CsBS2 in R-3c by ML-r²SCAN+rVV10 -> CBM effective mass 2.9 m_0
MgBaSe2 in P3m1 by ML-r²SCAN+rVV10 -> CBM effective mass 0.39 m_0
As2 K1 Rb1 Zn2 in P$\bar{3}$m1, No. 164 by ML-r²SCAN+rVV10 -> CBM effective mass 0.105 m_0
K1 Mn2 S2 in I4/mmm, No. 139 by ML-r²SCAN+rVV10 -> CBM effective mass 2.16 m_0
Hg1 K1 N3 Te3 Zr3 in P2$_1$/m, No. 11 by ML-r2SCAN meta-GGA -> CBM effective mass 0.69 m_0
Cu1 Na1 Pb1 Rb1 in P$\bar{1}$, No. 2 by ML-r2SCAN meta-GGA -> CBM effective mass 0.40 m_0
Bi1 Ga1 S2 in P1, No. 1 by ML-r²SCAN+rVV10 -> CBM effective mass 0.35 m_0
CH$_3$Cl$_3$Te in P2$_1$/c, No. 14 by ML-r²SCAN+rVV10 -> CBM effective mass 1.34 m_0
Aurivillius-phase SrBi$_4$Ti$_4$O$_{15}$ in Cmc2$_1$, No. 36 by ML-r2SCAN meta-GGA -> CBM effective mass 1.34 m_0
Na2Po in Fm-3m by ML-r²SCAN+rVV10 -> CBM effective mass 0.162 m_0
Se4 Sr5 Te1 in Immm, No. 71 by ML-r²SCAN+rVV10 -> CBM effective mass 0.39 m_0
Rb$_2$Co(SO$_4$)$_2$·6H$_2$O in P2$_1$/c, No. 14 by ML-r2SCAN meta-GGA -> CBM effective mass 39 m_0
Y3Si2O8Cl in Pnma by ML-r2SCAN meta-GGA -> CBM effective mass 0.88 m_0
Ba5Sr10Zr4Ti2As18 in P-4 by ML-r²SCAN+rVV10 -> CBM effective mass 1.50 m_0
Cr4 K2 O13 in R3, No. 146 by ML-r2SCAN meta-GGA -> CBM effective mass 16.7 m_0
Ba1 Cl2 O6 in Fdd2, No. 43 by ML-r2SCAN meta-GGA -> CBM effective mass 3.7 m_0
C$_{11}$H$_{13}$FO$_4$ in C2, No. 5 by ML-r²SCAN+rVV10 -> CBM effective mass 6.3 m_0
Cs1 O8 Ti3 in P2$_1$/c, No. 14 by ML-r2SCAN meta-GGA -> CBM effective mass 9.9 m_0
Hg1 Po1 Rb2 in Fm$\bar{3}$m, No. 225 by ML-r²SCAN+rVV10 -> CBM effective mass 0.34 m_0
B9H19C13N5O5 in I4/mmm by ML-r²SCAN+rVV10 -> CBM effective mass 5.3 m_0
F8 Ge1 Hg2 in C2/m, No. 12 by ML-r2SCAN meta-GGA -> CBM effective mass 0.45 m_0
As7 Cl2 H3 N1 O1 in R3, No. 146 by ML-r²SCAN+rVV10 -> CBM effective mass 1.57 m_0
CoSb2F12 in P-1 by ML-r²SCAN+U+rVV10 -> CBM effective mass 0.75 m_0
C$_9$H$_9$BN$_6$O$_3$ in P6$_3$/m, No. 176 by ML-r²SCAN+rVV10 -> CBM effective mass 5.3 m_0
Cs2Mg(SeN4)2·6H2O in P21/c by ML-r2SCAN meta-GGA -> CBM effective mass 0.63 m_0
Ca1 Cl5 Mn1 Rb1 in C2/c, No. 15 by ML-r²SCAN+U -> CBM effective mass 0.80 m_0
F4 Ni1 Tl2 in P2$_1$/c, No. 14 by ML-r²SCAN+U+rVV10 -> CBM effective mass 0.89 m_0
Fr6 Se1 Te2 in Immm, No. 71 by ML-r²SCAN+rVV10 -> CBM effective mass 0.28 m_0
Am2 Ba1 O5 Zn1 in I4/mcm, No. 140 by ML-r2SCAN meta-GGA -> CBM effective mass 9.3 m_0
Ge1 Li1 O7 Pb3 in Cmc2$_1$, No. 36 by ML-r2SCAN meta-GGA -> CBM effective mass 1.45 m_0
Ba1 O8 Se2 Sr1 in R$\bar{3}$, No. 148 by ML-r2SCAN meta-GGA -> CBM effective mass 0.56 m_0
Ba5TeS4 in R-3m by ML-r2SCAN meta-GGA -> CBM effective mass 0.46 m_0